Machine-learning estimates, not calculations

compound	system	method	binding energy of the -1 complex [eV]
monoclinic HfO2	Si on the Hf sublattice paired with a single Li interstitial at nearest-neighbour distance	surrogate HSE06	1.45